These calculated values have been blurred a little, so none is exact

monoclinic HfO2, C on O's site next to a vacancy of O by approximate HSE06 (remark: C_O–v_O(+6) may not be converged) -> ε(+6/+4) above the valence band maximum 2.58 eV
monoclinic ZrO2, Ta-on-Zr substitution and the Cl-on-O substitution on neighbouring sites by approximate HSE06 -> 0/-2 level relative to the VBM 4.86 eV
4H-SiC [P63mc], 1NN complex of F substituting for C with one Al atom in place of a host Si atom by approximate HSE06 -> complex binding energy for total charge +2 2.59 eV
c-In2O3, first-neighbour pair formed by the O_i defect and the Ga_In substitutional defect by approximate HSE06 -> fixed-charge binding energy (q = +1) 0.43 eV